Machine-learning estimates, not calculations

* α-Ge, N_Ge substitution paired with a Nb_Ge substitution: estimated HSE06 binding energy (positive if they attract) (N_Ge(-1) + Nb_Ge(+1) → N_Ge–Nb_Ge(0)) 1.56 eV
* β-Ga2O3, Sn-on-Ga substitution immediately neighbouring an interstitial Ga atom: ML-HSE06 equilibrium binding energy at the host's own trapped hole's level -1.18 eV
* θ-Al2O3, P_O-Cu_i complex: estimated HSE06 pair binding energy (P_O(-1) + Cu_i(-1) → P_O–Cu_i(-2)) 0.6 eV
* o-HfO2 (Pca21), C on O's site next to Na on Hf's site: ML-predicted HSE06 binding energy of the complex formed via C_O(+4) + Na_Hf(-3) → C_O–Na_Hf(+1) 3.62 eV
* wurtzite ZnO, As_O-S_O complex: estimated HSE06 binding energy of the pair in charge state +2 0.94 eV
* rutile TiO2, nearest-neighbor pair of a W atom occupying a Ti site and a Si atom occupying a Ti site: ML-HSE06 binding energy for all-neutral constituents 0.02 eV
* alpha-quartz SiO2, Li_i interstitial next to a silicon atom at an interstitial site: ML-HSE06 energy released by the reaction Li_i(-1) + Si_i(0) → Li_i–Si_i(-1) 2.26 eV
* diamond cubic Si (Fd-3m), extra, interstitial manganese atom next to a Na_i interstitial: surrogate HSE06 binding energy when E_F lies at mid-gap -0.05 eV
* zinc-blende SiC, oxygen atom at an interstitial site beside a Ge_Si substitution: estimated HSE06 association energy for Ge_Si(0) + O_i(+1) → Ge_Si–O_i(+1) -0.18 eV
* diamond, interstitial Mn beside an extra, interstitial Li atom: ML-predicted HSE06 binding energy of the complex formed via Li_i(+1) + Mn_i(+1) → Li_i–Mn_i(+2) 0.18 eV
* zinc-blende InP (F-43m), vacant In site immediately neighbouring one Ga atom in place of a host P atom: ML-HSE06 defect-pair binding energy for Ga_P(0) + v_In(-1) → Ga_P–v_In(-1) 2.54 eV
* HfZrO4 (Pc), nearest-neighbor pair of an extra, interstitial carbon atom and substitutional lanthanum on the hafnium sublattice, an ordered alloy: estimated HSE06 association energy for La_Hf(-1) + C_i(+4) → La_Hf–C_i(+3) 1 eV
* wurtzite AlN (P63mc), nearest-neighbour configuration of Sn on the Al sublattice and substitutional Ti on the Al site: estimated HSE06 binding energy for E_F pinned at mid-gap -0.53 eV
* zinc-blende AlAs, Cl on As's site next to N on As's site: surrogate HSE06 binding energy, neutral complex from neutral partners 0.44 eV
* ZB GaAs, In_Ga-O_i complex: estimated HSE06 binding energy in the neutral charge state -0.05 eV
* 2H-WS2, Hf_W-Zn_W pair: ML-HSE06 E_B (neutral) 0.63 eV